Within ML-r²SCAN+rVV10 with HSE06 band edges, the LiBr(100)/hexagonal BN(0001) interface is found to have a valence band offset of LiBr with respect to BN of -0.20 eV.

Within ML-DFT-HSE06, ScLu7Nb8O32 [C2] is found to have a predicted band-gap energy of 5.26 eV.

Within ML-r²SCAN+rVV10, a (010)-oriented surface of orthorhombic Mg2(CH2O2N)(AlO3) [Ama2, No. 40] is found to have a surface formation energy of 0.71 J/m2.

A (100)-oriented surface of monoclinic BiNi4Zr4 [C2, No. 5] was studied in ML-DFT-r2SCAN, where its surface formation energy equals 1.42 J/m2.

amorphous Hf65Sc35 oxynitride with 40% N was studied in ML-r²SCAN+rVV10 (remark: a learned potential made the glass), where its tensile modulus equals 156 GPa.

Within ML-r²SCAN+rVV10 with HSE06 band edges, single-layer MoS2 on a Mo(110) electrode (remark: this method failed a lab check) is found to have a barrier height Φ_Bn of 0.75 eV.

single-layer MoSSe (S side down) on an Al(110) electrode was studied in ML-r²SCAN+rVV10 with HSE06 band edges (remark: this method failed a lab check), where its barrier height Φ_Bn equals 0.27 eV.

tetragonal IrCs2Br2F4 [I4/mmm, No. 139] was studied in ML-r²SCAN+rVV10, where its hole effective mass m_h* equals 5.3 m₀.

Within ML-HSE06 + spin-orbit coupling, the In0.8125Ga0.1875As0.6875P0.3125/InxGa1−xAs (x = 0.3125) heterojunction on GaAs(001) (remark: this method failed a lab check) is found to have a conduction band offset of In0.3125Ga0.6875As with respect to In0.8125Ga0.1875As0.6875P0.3125 of 0.12 eV.

A (213)-oriented surface of triclinic MoHf2O7 [P-1, No. 2] was studied in ML-r²SCAN+D4, where its VBM depth below vacuum equals 7.37 eV.

Ia-3 Dy2O3(110) on Fd-3m La2Zr2O7(110) was studied in ML-r²SCAN+rVV10 with HSE06 band edges (remark: 4f levels left out), where its valence band offset of Dy2O3 with respect to La2Zr2O7 equals 0.25 eV.

Within ML-HSE06 + spin-orbit coupling, In0.1875Al0.8125P/InAs0.8125Sb0.1875 on GaSb(001) (remark: this method failed a lab check) is found to have a conduction band offset of InAs0.8125Sb0.1875 with respect to In0.1875Al0.8125P of -0.55 eV.

Within ML-r²SCAN+rVV10, trigonal Bi2Hg [P-3m1, No. 164] is found to have a bulk elastic modulus of 39.3 GPa.

A (110)-oriented surface of cubic Sc3O4 [Fd-3m, No. 227] was studied in ML-DFT-PBEsol, where its work function Φ equals 3.02 eV.

Within ML-DFT-r2SCAN, amorphous SiO2/HfO2 with an oxide layer of 75% P and 25% Po (remark: a learned potential made the glass; this method failed a lab check; the HfO2 is largely crystalline) is found to have a change in threshold voltage of -1.000 V.

Paired Cu-on-Zn and Zn-on-Cu antisites in monoclinic Zn2Cu5S7 [C2, No. 5] (charge: 0) was studied in ML-DFT-r2SCAN, where its close anti-site pair energy equals 0.02 eV.

two-layer ZnBr2 was studied in ML-r²SCAN+rVV10 (remark: this method failed a lab check), where its work of adhesion equals 0.189 J/m2.

Within ML-DFT-r2SCAN, WPd3Pt4 [I4/mmm] is found to have a bulk elastic modulus of 248 GPa.

A (110)-oriented surface of tetragonal ZnMg2GeTe4 [I-42m, No. 121] was studied in an ML model of the study of adsorption in HSE06 (starting from r²SCAN's structures), where its hybrid-DFT (HSE06) adsorption energy for *O equals 0.52 eV.

Within ML-DFT-r2SCAN, largely disordered MgRe deposited on amorphous HfO2 (remark: a learned potential made the glass; this method failed a lab check) is found to have an effective work function (EWF) of 3.49 eV.

Within ML-DFT-r2SCAN, orthorhombic Zn5Cu2Ca [Immm, No. 71] is found to have a plasma energy ħω_p of 6.65 eV.

TiN(001) on γ-LiAlO2-type LiAlO2(100) was studied in ML-r²SCAN+rVV10 with HSE06 band edges, where its barrier height Φ_Bn equals 1.45 eV.

monoclinic Pt3GaVTi3 [P2_1/m, No. 11] was studied in ML-DFT-r2SCAN, where its shear modulus equals 71 GPa.

Within ML-DFT-r2SCAN, a (0001)-oriented surface of trigonal Al2CaGe2S8 [P-3, No. 147] is found to have a VBM depth below vacuum of 6.66 eV.